Estimates, from a fitted model

For each compound: ML-estimated shear modulus [GPa]; ML-estimated Young's modulus [GPa]
Mn$_2$GaB$_2$ 94, 226
Yb2Ni3Ge2O10 70, 190
TeC$_4$ 20.1, 49.3
Ce$_2$AlPt$_9$ 67, 180
Cu$_{0.9}$Pd$_{0.1}$ (No. 225) 50.1, 137
In3P2 28.3, 72
Pd$_{0.4}$Ir$_{0.6}$ 137, 351
Mn$_{0.9}$Pd$_{0.1}$ 66, 169
EuSi (europium monosilicide) 37.4, 90